Calculated results with some random noise added

wurtzite gallium nitride, Li_i-In_Ga pair | approximate HSE06 | binding energy E_b (neutral defects, positive if bound) -0.03 eV